ML estimates for materials that may not exist (not calculations)

| Formula | Symmetry | Theory | Electron effective mass m* [m0] |
|---|---|---|---|
| PuCeBa2O6 | P21/c, monoclinic | ML-DFT (r2SCAN) | 30 |
| Zn3BaO4 | I4/mcm, tetragonal | ML-DFT (r2SCAN) | 0.31 |